ML-r²SCAN with HSE06 band edges gives a TiIr contact on SiGe(110) (remark: this method failed a lab check) an n-type Schottky barrier of 0.62 eV.

ML-r²SCAN with HSE06 band edges predicts that a NbRh contact on AlN(0001) (remark: this method failed a lab check) has an n-type Schottky barrier of 2.87 eV.

ML-r²SCAN with HSE06 band edges predicts that a VP4 contact on 4H-SiC(0001) (remark: this method failed a lab check) has an n-type Schottky barrier of 0.68 eV.

ML-r²SCAN with HSE06 band edges gives a VIr3 contact on Si(001) (remark: this method failed a lab check) an n-type Schottky barrier of 0.66 eV.

ML-r²SCAN with HSE06 band edges predicts that a PdSn3 contact on AlAs(110) (remark: this method failed a lab check) has an n-type Schottky barrier of 1.00 eV.

ML-r²SCAN with HSE06 band edges predicts that a HfGa3 contact on diamond(001) (remark: this method failed a lab check) has an n-type Schottky barrier of 4.04 eV.

ML-r²SCAN with HSE06 band edges gives HfGe on ZnS(001) (remark: this method failed a lab check) an n-type Schottky barrier of 0.98 eV.

ML-r²SCAN with HSE06 band edges predicts that a Ta contact on c-BN(001) (remark: this method failed a lab check) has an n-type Schottky barrier of 3.00 eV.

ML-r²SCAN with HSE06 band edges predicts that a PdTe2 contact on AlGaAs2(001) (remark: this method failed a lab check) has an n-type Schottky barrier of 1.05 eV.

ML-r²SCAN with HSE06 band edges gives a La3S4 contact on SiGe(110) (remark: this method failed a lab check) an n-type Schottky barrier of 0.56 eV.

ML-r²SCAN with HSE06 band edges predicts that a VSn2 contact on Ge(110) (remark: this method failed a lab check) has an n-type Schottky barrier of 0.69 eV.

ML-r²SCAN with HSE06 band edges gives V3Sb on GaAs(001) (remark: this method failed a lab check) an n-type Schottky barrier of 0.69 eV.

ML-r²SCAN with HSE06 band edges gives a TiTe contact on Si(001) (remark: this method failed a lab check) an n-type Schottky barrier of 0.33 eV.

ML-r²SCAN with HSE06 band edges predicts that a TaPd2 contact on Ga2AsP(110) (remark: this method failed a lab check) has an n-type Schottky barrier of 1.04 eV.

ML-r²SCAN with HSE06 band edges gives W5Si3 on ZnS(110) (remark: this method failed a lab check) an n-type Schottky barrier of 1.43 eV.

ML-r²SCAN with HSE06 band edges predicts that a ZrOs2 contact on F-terminated diamond(110) (remark: this method failed a lab check) has an n-type Schottky barrier of 0.78 eV.

ML-r²SCAN with HSE06 band edges predicts that Nb3Sb on diamond(111) (remark: this method failed a lab check) has an n-type Schottky barrier of 3.99 eV.

ML-r²SCAN with HSE06 band edges predicts that Pd5In3 on CdS(0001) (remark: this method failed a lab check) has an n-type Schottky barrier of 0.35 eV.

ML-r²SCAN with HSE06 band edges gives AgZn on Si(111) (remark: this method failed a lab check) an n-type Schottky barrier of 0.73 eV.

ML-r²SCAN with HSE06 band edges predicts that an Y2C contact on AlGaAs2(001) (remark: this method failed a lab check) has an n-type Schottky barrier of 0.45 eV.

ML-r²SCAN with HSE06 band edges gives a PtGe2 contact on F-terminated diamond(110) (remark: this method failed a lab check) an n-type Schottky barrier of 1.01 eV.

ML-r²SCAN with HSE06 band edges gives MoRh3 on GaSb(001) (remark: this method failed a lab check) an n-type Schottky barrier of 0.48 eV.

ML-r²SCAN with HSE06 band edges gives a MoPt2Si3 contact on O-terminated diamond(001) (remark: this method failed a lab check) an n-type Schottky barrier of 2.87 eV.

ML-r²SCAN with HSE06 band edges predicts that an Au3Cu contact on Ga2AsP(001) (remark: this method failed a lab check) has an n-type Schottky barrier of 1.24 eV.

ML-r²SCAN with HSE06 band edges predicts that YRh2 on O-terminated diamond(001) (remark: this method failed a lab check) has an n-type Schottky barrier of 4.05 eV.

ML-r²SCAN with HSE06 band edges gives a ScPd2Ga contact on 6H-SiC(000-1) (remark: this method failed a lab check) an n-type Schottky barrier of 1.26 eV.

ML-r²SCAN with HSE06 band edges gives a Ni2In3 contact on Ga2AsSb(001) (remark: this method failed a lab check) an n-type Schottky barrier of 0.15 eV.

ML-r²SCAN with HSE06 band edges gives an YGa2 contact on AlGaN2(0001) (remark: this method failed a lab check) an n-type Schottky barrier of 1.57 eV.

ML-r²SCAN with HSE06 band edges gives ScAs on SiGe(110) (remark: this method failed a lab check) an n-type Schottky barrier of 0.63 eV.

ML-r²SCAN with HSE06 band edges gives a CoSi2 contact on ZnO(10-10) (remark: this method failed a lab check) an n-type Schottky barrier of -0.15 eV.

ML-r²SCAN with HSE06 band edges gives a ScCo contact on diamond(001) (remark: this method failed a lab check) an n-type Schottky barrier of 4.06 eV.

ML-r²SCAN with HSE06 band edges predicts that a V2B3 contact on c-BN(001) (remark: this method failed a lab check) has an n-type Schottky barrier of 3.01 eV.